Properties predicted by machine learning for materials that may not exist

When the single-layer HfSe₂/RuO₂(110) interface is calculated with ML-r2SCAN+rVV10, the unrelaxed work of separation is 0.32 J/m². When Fe₄AlCr₃O₁₂ [P1̄] is calculated with ML-r2SCAN+U and HSE06, the static permittivity is 15.0. When an amorphous SiO₂/HfO₂ stack with an oxide layer whose cations are 50% bismuth and 50% samarium is calculated with ML-DFT (r2SCAN) (remark: a learned potential made the glass; this method failed a lab check; the HfO2 is largely crystalline), the threshold shift is -0.634 V. We ran ML-DFT (r2SCAN) on non-crystalline SnO₂–In₂O₃–ZnO–Ga₂O₃ (79.5 mol% SnO₂, 11.4 mol% In₂O₃, 6.8 mol% ZnO, 2.3 mol% Ga₂O₃) (remark: a learned potential made the glass) and found that its static dielectric constant is 14.9. We ran ML-r2SCAN+rVV10 on the single-layer ZrSe₂/Ag(110) interface and found that its unrelaxed work of separation is 0.89 J/m². We ran ML-r2SCAN+rVV10 with HSE06 band edges on a film of HoAuSn(110) on SnO₂(110), coincidence cell 2 (remark: 4f levels left out) and found that its valence offset (film less substrate) is 3.50 eV. We ran ML-HSE06+SOC on an In₀.₁₂₅Al₀.₈₇₅As/GaAs₀.₈₇₅P₀.₁₂₅ heterostructure, strained to GaAs (001) (remark: this method failed a lab check) and found that its hole barrier from the first layer into the second is -0.40 eV. We ran ML-DFT (r2SCAN) on Sr₃Pd₂Ag₉ [Immm] and found that its estimated band gap is 0.00 eV. When PtAl(100) on CoPt(101) is calculated with ML-r2SCAN+rVV10 (remark: this method failed a lab check), the work of separation is 3.39 J/m². We ran ML-DFT (r2SCAN) on ordered In₀.₈₇₅Al₀.₁₂₅As [F4̄3m] and found that its mean linear thermal expansion at 300 K is 5.4 ppm/K. We ran ML-DFT (r2SCAN) on ZrW₂/AlN(0001̄) and found that its interface energy is 1.71 J/m². We ran ML-DFT (r2SCAN) on the (110) surface plane of HfTaC₂ [P4/mmm] and found that its surface energy is 1.71 J/m². When C19H15BrN2O [P-1] is calculated with ML-DFT (r2SCAN), the bulk modulus is 10.9 GPa. We ran ML-r2SCAN with HSE06 band edges on an interstitial Li atom in YCuTeS [P2₁/c] (remark: further charges may be stable) and found that its transition level above valence band (+1/0) is 1.12 eV. We ran ML-r2SCAN+rVV10 on Na(110) in contact with YF₃(111) (remark: this method failed a lab check) and found that its work of separation is 0.47 J/m². When Ba₂NpSe₄ [Pbam] is calculated with ML-r2SCAN+rVV10, the shear modulus is 20.8 GPa. We ran ML-r2SCAN+rVV10 on non-crystalline In₂O₃–Ga₂O₃–SnO₂–SiO₂ (38.6 mol% In₂O₃, 18.9 mol% Ga₂O₃, 28.3 mol% SnO₂, 14.2 mol% SiO₂) (remark: a learned potential made the glass) and found that its formation energy is -1.95 eV/atom. When AgInSnTe₄ [I4̄] is calculated with ML-r2SCAN+rVV10, the shear modulus is 14.6 GPa. When Nb₂Rh₆C [Fm3̄m] is calculated with ML-DFT (r2SCAN), the bulk modulus is 279 GPa. When amorphous Si52Mg38Ti10 oxide is calculated with ML-DFT (r2SCAN) (remark: a learned potential made the glass), the formation energy is -2.94 eV/atom. When Ca₄Tc₇Ge₈S [Imma] is calculated with ML-r2SCAN+rVV10, the estimated band gap is 0.00 eV. We ran ML-DFT (r2SCAN) on non-crystalline Al₀.₅₁Ge₀.₄₉O₁.₄₃N₀.₂₁ (remark: a learned potential made the glass) and found that its formation energy is -2.36 eV/atom. We ran ML-GW (G₀W₀@HSE06) on Sb₂AsS₂ [C2/m] and found that its estimated band gap is 0.73 eV. When K₂InCr₂VS₈ [C2/m] is calculated with ML-DFT (r2SCAN), the energy of formation is -1.11 eV per atom. We ran ML-DFT (r2SCAN) on ZrO₂ with a GaRu metal gate (remark: a learned potential made the glass; this method failed a lab check) and found that its effective work function is 4.03 eV. We ran an ML model of a learned potential on amorphous Si56Mg44 oxide and found that its density is 2.54 g/cm³. We ran ML-TASK on Sr₁₄Ca₁₄TeN₁₄O₁₀ [I4/mmm] and found that its estimated band gap is 1.66 eV. When Cs₃K₂AuSb₂ [R3̄m] is calculated with ML-DFT (r2SCAN), the electronic permittivity by r2SCAN is 6.24. We ran ML-r2SCAN+rVV10 with HSE06 band edges on P63/mmc MnSb(10-10) on Fm-3m RbF(100) (remark: this method failed a lab check) and found that its electron barrier is 4.49 eV. When LaScO2(CN2) [P3m1] is calculated with ML-DFT (r2SCAN), the static permittivity is 15.0. We ran ML-hybrid DFT (HSE06) on Rb₄Ce₃BS₈ [R3̄m] and found that its estimated band gap is 2.53 eV. We ran ML-r2SCAN+rVV10 on Mg₂InP₂ [P3̄m1] and found that its shear modulus is 24.3 GPa.